This document contains no calculations or measurements, only machine-learned estimates of what each named method would give. Some random noise has been added.

According to surrogate HSE06, the interstitial trapping energy for elemental silicon-I containing an extra Ti atom between lattice sites attached to a single GaV defect (remark: all defects neutral) equals about 2.6 eV.
The table lists the surrogate HSE06 E_bind (positive means attraction) for neutral defects for the F-La pair (F_Si–La_Si) in diamond cubic Si (Fd-3m, #227) as about 3.51 eV.
If you need the Eb (positive if bound) for neutral pair from neutral constituents for Si on Ge's site next to interstitial H in diamond-cubic Ge (Fd-3m), surrogate HSE06 gives about 0.7 eV.
Surrogate HSE06 cluster binding energy (isolated neutral vacancy and dopants minus the neutral cluster) for a vacancy with one In and one Al on neighbouring lattice sites in diamond-cubic Ge: 1.4 eV.
As for Ge-site Bi paired with Ge-site Zn (Bi_Ge–Zn_Ge) in zinc-blende Si0.5Ge0.5 (ordered arrangement of the alloy atoms), the binding energy (positive if they attract) (between neutral defects) with surrogate HSE06 comes out at 1.3 eV.
With the surrogate HSE06 functional, the Eb for neutral pair from neutral constituents (> 0 is attractive) for a defect pair of Sr at a substitutional site and Ru at a substitutional site in diamond cubic Si works out to 1.93 eV.
Evaluating the binding energy (positive if they attract) (between neutral defects) for Re on Ge's site next to interstitial Zr in diamond-cubic Ge (Fd-3m) with surrogate HSE06 gives 2.0 eV.
In the surrogate HSE06 description of the Nᵢ–Wᵢ pair in germanium (Ge), the pair binding energy (positive if bound) for neutral pair from neutral constituents is 2.2 eV.
Density functional theory with surrogate HSE06 puts the pair binding energy (energy cost of separating the pair) for neutral defects for interstitial C next to interstitial Li in diamond cubic Si (Fd-3m) at about 1.1 eV.
Note that the surrogate HSE06 binding energy (positive if they attract) (between neutral defects) for a Sr atom occupying a Si lattice site adjacent to a Cr atom occupying a Si lattice site in zinc-blende SiGe (#216, modeled as an ordered alloy) is about 1.2 eV.
Result for the B_i defect added to a vacancy decorated with two Sn on adjacent substitutional sites in diamond-cubic Ge, surrogate HSE06 level, trap binding energy (last interstitial only, all species neutral, positive if trapped): about 5.1 eV.
We consider the S-vacancy pair (S$_{i}$–v$_{Ge}$) in diamond-cubic Ge (Fd-3m), for which the surrogate HSE06 binding energy (positive if they attract) (between neutral defects) is 2.8 eV.
Density functional theory with surrogate HSE06 puts the binding energy Eb (neutral pair from neutral constituents, energy cost of separating the pair) for a defect pair of substitutional fluorine and copper at an interstitial site in α-Ge at about 2.30 eV.
Property: cumulative binding energy; system: the vacancy-centred Se2Mg2V cluster in Si (remark: all defects neutral); surrogate HSE06 value: 8.4 eV.
Surrogate HSE06 | the Pt–Sr complex (Pt_Si–Sr_Si) in diamond cubic Si | binding energy (positive if they attract) (between neutral defects) | 1.7 eV
Within the surrogate HSE06 approximation, the binding energy of the complex (> 0 is attractive) for neutral defects for a nitrogen substitutional neighboring an aluminum substitutional in α-Ge takes the value 1.75 eV.
